Estimated by a model fitted to DFT

ML-predicted r²SCAN+rVV10 predicts that a tetragonal WB(001)/half-Heusler TmNiSb(100) junction (remark: this method failed a lab check: work of separation) has an ideal work of separation of 2.76 J/m2.

ML-predicted r²SCAN+rVV10 gives Cu(001) on top of N-ended Ti<sub>3</sub>AlN(001) (antiperovskite type) (remark: this method has passed no lab check, and failed one on pairs that react) an ideal work of separation of 2.62 J/m2.

ML-predicted r²SCAN+rVV10 predicts that P63/mcm Ta5N6(0001) on Fm-3m Xe(100) (remark: this method failed a lab check: work of separation) has an ideal work of separation of 0.29 J/m2.

ML-predicted r²SCAN+rVV10 predicts that Ce(111) on top of Sr-ended SrSnO<sub>3</sub>(010) (orthorhombic perovskite type) (remark: this method failed a lab check: a work of adhesion's change between two substrates) has an ideal work of separation of 1.54 J/m2.

ML-predicted r²SCAN+rVV10 predicts that a hexagonal Mg(10-11)/cubic BP(110) junction (remark: this method failed a lab check: work of separation) has an ideal work of separation of 1.99 J/m2.

ML-predicted r²SCAN+rVV10 predicts that a L10 NbIr(101)/body-centered tetragonal In(001) junction has an ideal work of separation of 2.25 J/m2.

ML-predicted r²SCAN+rVV10 predicts that a L10 NbIr(110)/orthorhombic AlO<sub>2</sub>H(100) junction (remark: this method failed a lab check: work of separation) has an ideal work of separation of 0.85 J/m2.

ML-predicted r²SCAN+rVV10 gives a β-FeSi<sub>2</sub>(010)/tetragonal TeO<sub>2</sub>(100) junction an ideal work of separation of 1.82 J/m2.